Formula, Theory, Remark, Effective work function [eV]
"CuMo/alumina gate stack, with 4.5 interfacial O atoms per nm²", ML-r²SCAN, a learned potential made the glass; this method failed a lab check, 4.8
"crystalline Zr3ScC4/zirconia gate stack, with 2 interfacial O atoms per nm²", ML-r²SCAN, a learned potential made the glass; this method failed a lab check, 3.5
"crystalline NbTiN2/alumina gate stack, with 4.5 interfacial O atoms per nm²", ML-r²SCAN, a learned potential made the glass; this method failed a lab check, 5.3
CrTa on amorphous ZrO2 with 4.5 O/nm² between them, ML-r²SCAN, a learned potential made the glass; this method failed a lab check, 4.0
AuSr/silica gate stack, ML-r²SCAN, a learned potential made the glass; this method failed a lab check, 2.9
crystalline PdC on amorphous Al2O3 with 4.5 O/nm² between them, ML-r²SCAN, a learned potential made the glass; this method failed a lab check, 4.9
Fe3Zn/hafnium oxide gate stack, ML-r²SCAN, a learned potential made the glass; this method failed a lab check, 4.0
Mg3W on amorphous Al2O3, ML-r²SCAN, a learned potential made the glass; this method failed a lab check, 3.4
Sc3Pt on amorphous Al2O3, ML-r²SCAN, a learned potential made the glass; this method failed a lab check, 3.4
"Ir3Mg/alumina gate stack, with 4.5 interfacial O atoms per nm²", ML-r²SCAN, a learned potential made the glass; this method failed a lab check, 4.7
"crystalline TiWC2/hafnium silicate gate stack, with 2 interfacial O atoms per nm²", ML-r²SCAN, a learned potential made the glass; this method failed a lab check, 5.4
Y3Pt/hafnium oxide gate stack, ML-r²SCAN, a learned potential made the glass; this method failed a lab check, 3.3
crystalline Zr3Ti/alumina gate stack, ML-r²SCAN, a learned potential made the glass; this method failed a lab check, 3.6
Zr3Cd on amorphous ZrO2, ML-r²SCAN, a learned potential made the glass; this method failed a lab check, 3.7
crystalline HfAlN2/alumina gate stack, ML-r²SCAN, a learned potential made the glass; this method failed a lab check, 3.4
BaSc/alumina gate stack, ML-r²SCAN, a learned potential made the glass; this method failed a lab check, 3.2